- Pd5Tl3 (space group Pbcm, No. 57), Tl_Pd + Pd_Tl antisite pair, charge: 0: ML-DFT-r2SCAN energy to exchange two nearby atoms 1.1 eV
- Au (110)/1L-MoSSe (S side down) contact: ML-r²SCAN+rVV10 with HSE06 band edges (remark: this method failed a lab check) electron barrier 0.4 eV